Estimates for ideal, clean interfaces

ML-predicted r²SCAN+rVV10 predicts that the bismuth(01-15) (R-3m)/niobium diselenide (0001) (P63/mmc) interface has a work of separation of 0.48 J/m^2. ML-predicted r²SCAN+rVV10 predicts that the hafnium carbide (100) (Fm-3m)/barium trisulfide (001) (P-421m) interface (remark: this method failed a lab check: work of separation) has a work of separation of 1.01 J/m^2. ML-predicted r²SCAN+rVV10 gives P4mm BaTiO3(100) on P63mc PbI2(0001) a work of separation of 0.37 J/m^2. ML-predicted r²SCAN+rVV10 predicts that the Pd4Se(100) (P-421c)/BaAu2P4(001) (Fddd) interface (remark: this method failed a lab check: work of separation) has a work of separation of 2.77 J/m^2. ML-predicted r²SCAN+rVV10 gives P63/mcm Y5Si3(0001) on R-3m KDyS2(0001) (remark: this method failed a lab check: work of separation) a work of separation of 1.16 J/m^2. ML-predicted r²SCAN+rVV10 gives the YbIn(111) (Pm-3m)/LaPd3(111) (Pm-3m) interface a work of separation of 2.42 J/m^2. ML-predicted r²SCAN+rVV10 gives the LaMg3(111) (Fm-3m)/SrGa4(112) (I4/mmm) interface a work of separation of 1.75 J/m^2. ML-predicted r²SCAN+rVV10 gives the beryllium(0001) (P63/mmc)/bismuth sulfide (100) (Pnma) interface (remark: this method failed a lab check: work of separation) a work of separation of 0.63 J/m^2. ML-predicted r²SCAN+rVV10 predicts that the chromium monoboride (111) (Cmcm)/tantalum trisulfide (10-1) (P21/m) interface has a work of separation of 0.74 J/m^2. ML-predicted r²SCAN+rVV10 predicts that the osmium(0001) (P63/mmc)/magnesium fluoride (101) (P42/mnm) interface (remark: this method failed a lab check: work of separation) has a work of separation of 0.92 J/m^2. ML-predicted r²SCAN+rVV10 predicts that the silicon diselenide (010) (Ibam)/potassium hydride (100) (Fm-3m) interface has a work of separation of 0.2 J/m^2. ML-predicted r²SCAN+rVV10 predicts that the molybdenum ditelluride (001) (P21/m)/potassium bromate (11-20) (R3m) interface (remark: this method failed a lab check: work of separation) has a work of separation of 0.24 J/m^2. ML-predicted r²SCAN+rVV10 predicts that the PtAl(110) (P213)/Ca3SiO(001) (Pnma) interface (remark: this method failed a lab check: work of separation) has a work of separation of 2.49 J/m^2. ML-predicted r²SCAN+rVV10 predicts that the niobium phosphide (103) (I41md)/indium(110) (I4/mmm) interface has a work of separation of 1.41 J/m^2. ML-predicted r²SCAN+rVV10 predicts that the calcium stannate (10-14) (R-3)/YNiBi(110) (F-43m) interface has a work of separation of 1.38 J/m^2. ML-predicted r²SCAN+rVV10 gives the Hf3Al3C5(0001) (P63/mmc)/barium ditelluride (100) (I4/mcm) interface (remark: this method failed a lab check: work of separation) a work of separation of 1.96 J/m^2. ML-predicted r²SCAN+rVV10 predicts that the platinum(111) (Fm-3m)/neodymium diselenide (10-2) (P21/c) interface (remark: this method failed a lab check: work of separation) has a work of separation of 2.13 J/m^2. ML-predicted r²SCAN+rVV10 predicts that the LuIr2(111) (Fd-3m)/NdMg2(111) (Fd-3m) interface has a work of separation of 3.67 J/m^2. ML-predicted r²SCAN+rVV10 predicts that the TiAlN2(001) (P4/mmm) [rock salt (100)]/gadolinium antimonide (100) (Fm-3m) interface has a work of separation of 1.48 J/m^2. ML-predicted r²SCAN+rVV10 predicts that the tantalum iridium telluride (001) (Pmn21)/copper antimony disulfide (001) (Pnma) interface (remark: this method failed a lab check: work of separation) has a work of separation of 0.43 J/m^2. ML-predicted r²SCAN+rVV10 gives the divanadium carbide (110) (Pbcn)/iron platinum (100) (P4/mmm) interface a work of separation of 5.1 J/m^2. ML-predicted r²SCAN+rVV10 predicts that Pnnm CuSe2(001) on Fm-3m PbTe(110) (remark: this method failed a lab check: work of separation) has a work of separation of 0.5 J/m^2. ML-predicted r²SCAN+rVV10 gives gallium(010) on a C54-type titanium disilicide (001) substrate (remark: this method has passed no lab check, and failed one on pairs that react) a work of separation of 2.12 J/m^2. ML-predicted r²SCAN+rVV10 gives the Nb2B3(111) (Cmcm)/LiGa(111) (Fd-3m) interface a work of separation of 2.1 J/m^2. ML-predicted r²SCAN+rVV10 gives Pt(001) on NbSi2(11−21) (C40 structure) (remark: this method has passed no lab check, and failed one on pairs that react) a work of separation of 4.8 J/m^2. ML-predicted r²SCAN+rVV10 predicts that Pm-3m NdHg(110) on P63mc AlN(11-20) (remark: this method failed a lab check: work of separation) has a work of separation of 1.59 J/m^2. ML-predicted r²SCAN+rVV10 gives the Ba3SnO(100) (Pm-3m)/yttrium diboride (11-20) (P6/mmm) interface a work of separation of 1.66 J/m^2. ML-predicted r²SCAN+rVV10 predicts that Fd-3m LaMg2(100) on P6/mmm YSi2(10-10) has a work of separation of 2.07 J/m^2. ML-predicted r²SCAN+rVV10 predicts that the platinum digermanide (101) (Pnnm)/vanadium nitride (100) (Fm-3m) interface has a work of separation of 1.45 J/m^2. ML-predicted r²SCAN+rVV10 predicts that the tantalum nitride (11-20) (P-6m2)/tellurium trioxide (01-12) (R-3c) interface (remark: this method failed a lab check: work of separation) has a work of separation of 5.78 J/m^2. ML-predicted r²SCAN+rVV10 gives P21/m HfTe3(001) on Cmcm CrB(021) a work of separation of 2.15 J/m^2. ML-predicted r²SCAN+rVV10 predicts that the hafnium triselenide (001) (P21/m)/potassium sulfide (110) (Fm-3m) interface has a work of separation of 0.42 J/m^2.